These notes report only estimates from a machine-learned model of what the named methods would give, not calculations or measurements. Some random noise has been added.

The relaxed work of adhesion for the Ru(0001)/TaN(10-10) (tungsten carbide structure) boundary decorated with an amount of S equivalent to 0.47 ML (remark: not checked against measurements), according to ML-estimated r2SCAN, is about 0.0 J/m2.
For an interface holding 1.7e14 F atoms per square centimetre between Ir(001) and zircon-type ZrSiO4(100) (remark: not checked against measurements), we find the ML-estimated r2SCAN relaxed separation energy per unit area to be about 0.92 J/m².
The ML-estimated r2SCAN+rVV10 prediction for the relaxed film-substrate work of separation of a layer of Sc(0001) on a substrate of TiSi-ended Ti5Si3(0001) (Mn5Si3 structure) with an amount of Mn equivalent to 1/3 ML sandwiched between them (remark: this method has passed no lab check, and failed one on pairs that react) is 3.34 J/m².
The table lists the ML-estimated r2SCAN+rVV10 relaxed film-substrate work of separation for the Rh(001)/Al2O3(0001) (corundum structure) stack with 11.2 N atoms per square nanometre between the layers (remark: this method failed a lab check: a work of adhesion's change between two substrates) as 1.10 J/m2.
For Mg(0001) on YOF(0001) (rhombohedral oxyfluoride structure) with F at 5.8 atoms per nm² between them (remark: not checked against measurements), we find the ML-estimated r2SCAN relaxed work of separation (impurity left on the energetically preferred surface) to be about 0.61 J/m2.
The short answer is that the ML-estimated r2SCAN+rVV10 relaxed adhesion energy (work per area to split the interface, minimized over which surface keeps the impurity) for a layer of Au(111) on a substrate of rutile-type OsO2(110) with C at an areal density of 2.1 nm^-2 sandwiched between them (remark: this method has passed no lab check, and failed one on pairs that react) is about 0.9 J/m2.
The ML-estimated r2SCAN+rVV10 impurity-modified work of separation for Pt(001) on LiNbO3(11-20) (lithium niobate structure) with 1.3e15 Zr atoms per square centimetre between them (remark: this method failed a lab check: a work of adhesion's change between two substrates) is about 3.6 J/m².
The value we adopt for the ML-estimated r2SCAN+rVV10 relaxed film-substrate work of separation of the Pd(001)/InTaO4(-111) (wolframite structure) interface with Mg at 1/4 monolayer coverage (remark: this method failed a lab check: a work of adhesion's change between two substrates) is about 1.77 J/m2.
Method: ML-estimated r2SCAN; property: interfacial work of separation; structure: Cu(001) deposited over an amount of S equivalent to 0.44 ML on litharge-type SnO(001) (remark: not checked against measurements); value: about 0.2 J/m².
Q: What is the ML-estimated r2SCAN+rVV10 interfacial work of separation for the Ni(111)/tetragonal zirconia-type ZrO2(001) interface after the addition of 2/3 ML of Ti (remark: this method failed a lab check: a work of adhesion's change between two substrates)? A: 2.96 J/m².
[ML-estimated r2SCAN+rVV10] The relaxed interfacial work of separation for the Al(111)/LaB6(111) (calcium hexaboride structure) interface with N at a dose of 1.0e15 cm^-2 (remark: this method has passed no lab check, and failed one on pairs that react) is 1.3 J/m².
